Predictions of a model fitted to DFT for known or invented materials (not first-principles results):

ML-r2SCAN run on Ba3PbMn3O10 (Cmc21) finished: F_vib(100 K) = 53.8 meV/atom